Estimated by a model fitted to DFT

We ran ML-estimated HSE06 on Ag on interstitial sites in charge state +1 in GaN (P63mc) (wurtzite) and found that its migration barrier is 0.82 eV.

When La migration by the interstitial mechanism in LiTaO3 (R3c) (rhombohedral, charge +3) is calculated with surrogate r2SCAN, the long-range migration barrier is 2.84 eV.

We ran ML-predicted r2SCAN on Mg on interstitial sites in charge state +2 in 3C-SiC and found that its diffusion barrier is 2.44 eV.

We ran estimated HSE06 on substitutional W on the In sublattice diffusing with a In vacancy in the 0 charge state in InP (zinc-blende) and found that its hopping barrier for long-range diffusion is 2.4 eV.

We ran ML-predicted HSE06 on interstitial W atoms [+1] in hafnon, HfSiO4 and found that its migration barrier is 1.13 eV.

We ran ML-estimated r2SCAN on Br migration by the interstitial mechanism in ZrSiO4 (I41/amd) (zircon-type, charge -1) and found that its migration enthalpy is 0.15 eV.

When Mn in interstitial configuration in the +3 charge state in AlN (P63mc) (wurtzite) is calculated with ML-predicted r2SCAN, the energy barrier for diffusion (excluding formation) is 2.04 eV.

When mobile interstitial B in charge state +3 in bixbyite Y2O3 is calculated with ML-estimated HSE06, the long-range migration barrier is 2.09 eV.

When W_i(0) in Si (diamond-cubic) is calculated with surrogate r2SCAN, the diffusion barrier is 1.97 eV.

We ran surrogate r2SCAN on mobile interstitial Ti in the +2 charge state in zinc-blende CdTe and found that its migration barrier is 0.81 eV.

We ran ML-predicted r2SCAN on Ge_i^-2 in Al2O3 (C2/m) (θ-phase) and found that its migration barrier is 1.02 eV.

When the +1 state of F in interstitial configuration in ZnO (wurtzite) is calculated with ML-estimated r2SCAN, the long-range migration barrier is 1.36 eV.